Approximate values from a learned model for materials that may not exist (not simulated directly).

PdSn on top of InAs(100); ML-r2SCAN with HSE06 band edges (remark: this method failed a lab check); Schottky barrier height for electrons: -0.3 eV
largely disordered GaW on amorphous ZrO2; ML-DFT-r2SCAN (remark: a learned potential made the glass; this method failed a lab check); metal gate effective work function: 4.0 eV
orthorhombic Cu2GeTe3(010) on top of trigonal CdAs2O6(10-10); ML-r2SCAN+rVV10 with HSE06 band edges (remark: this method failed a lab check); Schottky barrier height for electrons: 0.1 eV
La3Ni6Ge5 (space group Immm); ML-DFT-r2SCAN; predicted Eg: 0.0 eV
ZnNiF4 (space group P-1); ML-r2SCAN+U and HSE06; clamped-ion dielectric permittivity ε(∞): 2.4
(0 0 1)-oriented ordered YTe0.8Se0.2 surface (space group I4/m); ML-r2SCAN+rVV10; electron work function: 3.0 eV
a-Ta0.6Zn0.34Ti0.06O1.96; ML-r2SCAN+rVV10 (remark: a learned potential made the glass); mass per unit volume: 7.1 g/cm3
YPdGa (space group P-6m2); ML-DFT-r2SCAN; formation energy: -0.9 eV atom⁻¹
Mg3Ga2N4 (space group P-42_1m), Mg_Ga + Ga_Mg antisite pair, charge: 0; ML-DFT-r2SCAN; energy required to interchange two atoms on nearby lattice sites: 0.5 eV
amorphous Al64Si23Ta13 oxide; ML-DFT-r2SCAN (remark: a learned potential made the glass); predicted E_gap (incl. tail states): 4.0 eV
amorphous B12Co4Ni66P18 alloy; ML-DFT-r2SCAN (remark: a learned potential made the glass); energy of formation ΔEf: -0.3 eV atom⁻¹
(1 1 0)-oriented Bi2CuAlS5 surface (space group Pnma); ML-r2SCAN+rVV10; surface energy per unit area: 0.5 J m⁻²
a-As13Sb13Se74; ML-r2SCAN+rVV10 (remark: a learned potential made the glass); Young's modulus of elasticity: 15 GPa
Ca3Hf5Sc10Co6 (space group P-6m2); ML-DFT-r2SCAN; plasma frequency: 1.7 eV
a-Ta0.67B0.16Nb0.17O2.34; ML-r2SCAN with HSE06's shift (remark: a learned potential made the glass; this method failed a lab check); predicted Eg (Tauc): 4.5 eV
BaRaPoTe4 (space group P-31m); ML-DFT-HSE06; clamped-ion dielectric permittivity ε(∞): 9